{"compound": "amorphous Zn–Si–Ge–O (18.6 at.% Zn, 12.3 at.% Si, 8.7 at.% Ge and 60.5 at.% O)", "method": "ML-r2SCAN", "remark": "a learned potential made the glass", "static dielectric constant": 8.3}
{"compound": "amorphous Ta43Se34Te23", "method": "ML-r2SCAN", "remark": "a learned potential made the glass", "static dielectric constant": 18.7}
{"compound": "amorphous Si83La14Nb3 oxide", "method": "ML-r2SCAN", "remark": "a learned potential made the glass", "static dielectric constant": 6.11}
{"compound": "amorphous BCN:H (37 at.% B, 29 at.% C, 12 at.% N and 22 at.% H, 2.484 g/cm3)", "method": "ML-r2SCAN", "remark": "a learned potential made the glass", "static dielectric constant": 9.8}
{"compound": "amorphous SiB0.333C0.229N0.521 (2.808 g/cm3)", "method": "ML-r2SCAN", "remark": "a learned potential made the glass", "static dielectric constant": 14.9}
{"compound": "amorphous Y37Au32Sn31 oxide", "method": "ML-r2SCAN", "remark": "a learned potential made the glass", "static dielectric constant": 16.8}
{"compound": "amorphous Si–Ta–Lu–O–N (17.1 at.% Si, 10.6 at.% Ta, 10.3 at.% Lu, 33.5 at.% O and 28.5 at.% N)", "method": "ML-r2SCAN", "remark": "a learned potential made the glass", "static dielectric constant": 13.8}
{"compound": "amorphous Si82Al13Nb5 oxide", "method": "ML-r2SCAN", "remark": "a learned potential made the glass", "static dielectric constant": 4.34}
{"compound": "amorphous Si–Bi–Hf–O (25.1 at.% Si, 6.2 at.% Bi, 3.1 at.% Hf and 65.6 at.% O)", "method": "ML-r2SCAN", "remark": "a learned potential made the glass", "static dielectric constant": 6.68}
{"compound": "amorphous Ti39H33Co28 at 1.936 g/cm³", "method": "ML-r2SCAN", "remark": "a learned potential made the glass", "static dielectric constant": 16.0}
{"compound": "amorphous GaGeSe (atomic ratio Ga:Ge:Se = 17:7:76)", "method": "ML-r2SCAN", "remark": "a learned potential made the glass", "static dielectric constant": 10.4}
{"compound": "amorphous Ta–Ga–La–Si–O (14.4 at.% Ta, 10 at.% Ga, 4.7 at.% La, 4.3 at.% Si and 66.6 at.% O)", "method": "ML-r2SCAN", "remark": "a learned potential made the glass", "static dielectric constant": 14.1}
{"compound": "amorphous Ta–Hf–O (21.2 at.% Ta, 8.6 at.% Hf and 70.2 at.% O)", "method": "ML-r2SCAN", "remark": "a learned potential made the glass", "static dielectric constant": 18.3}
{"compound": "amorphous Zr–Ta–Ca–La–O (12.2 at.% Zr, 9.8 at.% Ta, 6.6 at.% Ca, 6.3 at.% La and 65 at.% O)", "method": "ML-r2SCAN", "remark": "a learned potential made the glass", "static dielectric constant": 20.6}
{"compound": "amorphous NiSi (atomic ratio Ni:Si = 21:79, 2.191 g/cm3)", "method": "ML-r2SCAN", "remark": "a learned potential made the glass", "static dielectric constant": 17.2}
{"compound": "amorphous Hf–Y–Sr–O (21.9 at.% Hf, 9.9 at.% Y, 4.8 at.% Sr and 63.4 at.% O)", "method": "ML-r2SCAN", "remark": "a learned potential made the glass", "static dielectric constant": 18.0}